Neural-network predictions for possibly hypothetical materials (not first-principles results)

According to ML-DFT (r2SCAN), the a-SiO2/a-HfO2 interface with Ag–Tm oxide interlayer (cation ratio 50:50) (remark: a learned potential made the glass; this method failed a lab check; the HfO2 is largely crystalline) has a change in threshold voltage of -0.81 V.
According to ML-DFT (r2SCAN), amorphous SiO2/HfO2 with an oxide layer of 75% Y and 25% Sc (remark: a learned potential made the glass; this method failed a lab check; the HfO2 is largely crystalline) has a change in threshold voltage of -0.33 V.
According to ML-DFT (r2SCAN), the a-SiO2/a-HfO2 interface with Eu–Sr oxide interlayer (cation ratio 50:50) (remark: a learned potential made the glass; this method failed a lab check; the HfO2 is largely crystalline) has a change in threshold voltage of -0.84 V.
At the ML-DFT (r2SCAN) level, the a-SiO2/a-HfO2 interface with Nb–Po oxide interlayer (cation ratio 50:50) (remark: a learned potential made the glass; this method failed a lab check; the HfO2 is largely crystalline) shows a change in threshold voltage of -0.78 V.